ML-r2SCAN predicts that Sn₃RuLa₅(101̄1) (P6₃/mcm, No. 193) has a work function of 2.87 eV.

ML-PBEsol gives the (110) surface of TaRu4 (P42/mnm) a work function of 4.55 eV.

ML-r2SCAN predicts that Au₅InMg₄(0001) (R3̄m, No. 166) has a work function of 4.37 eV.

ML-r2SCAN gives Al₄Ti₅(100) (P2₁, No. 4) a work function of 4.21 eV.

ML-r2SCAN gives the (001) surface of Nb4WMo2Bi (Pmmm) a work function of 4.21 eV.

ML-r2SCAN+rVV10 gives Bi₃Sn₈Zn₄As₉(001) (Immm, No. 71) a work function of 4.41 eV.

ML-r2SCAN predicts that GaPd₂Ba(0001) (R3̄m, No. 166) has a work function of 1.69 eV.

ML-r2SCAN gives Cu₆La₉Sr₂BaN₁₂(111) (Amm2, No. 38) a work function of 2.22 eV.